Surrogate-model predictions

{"compound": "diamond cubic Si", "space_group": "Fd-3m", "system": "B_Si-Cl_i pair", "method": "ML-HSE06", "fixed-charge binding energy (q = 0) [eV]": 0.77}
{"compound": "HfO2", "space_group": "Pca21", "system": "complex of Zr at a site normally held by Hf and the Cu_Hf substitutional defect at nearest-neighbour separation", "method": "ML-predicted HSE06", "neutral-state association energy [eV]": 0.12}
{"compound": "zinc-blende SiGe", "system": "single S atom replacing Si and a vacancy left by a missing Ge atom side by side, an ordered alloy", "method": "ML-HSE06", "pair binding energy (S_Si(+1) + v_Ge(-1) → S_Si–v_Ge(0)) [eV]": 2.39}
{"compound": "germanium", "system": "Cl on Ge's site next to K on Ge's site", "method": "ML-HSE06", "binding energy (positive if they attract) (Cl_Ge(+2) + K_Ge(-1) → Cl_Ge–K_Ge(+1)) [eV]": 2.89}
{"compound": "Hf0.5Zr0.5O2 in hafnia's polar orthorhombic form, with Hf and Zr in alternate (001) planes", "system": "single Si atom replacing Hf adjacent to the F-on-O substitution", "method": "estimated HSE06", "remark": "shallow levels aren't counted", "location of ε(+1/-1) above the valence band edge [eV]": 4.86}
{"compound": "wurtzite AlN", "space_group": "P63mc", "system": "Ca_Al-Li_i pair", "method": "estimated HSE06", "remark": "shallow levels aren't counted", "+1/0 ionization level above the VBM [eV]": 0.63}
{"compound": "bixbyite In2O3", "system": "one Cr atom in an interstitial position next to one Se atom in place of a host O atom", "method": "surrogate HSE06", "remark": "shallow levels aren't counted", "+3/+2 charge-state transition energy above the VBM [eV]": 1.29}
{"compound": "hexagonal La2O3", "system": "Zr at a site normally held by La immediately neighbouring substitutional Se on the O site", "method": "estimated HSE06", "binding energy (positive if they attract) (Se_O(+4) + Zr_La(+1) → Se_O–Zr_La(+5)) [eV]": 0.55}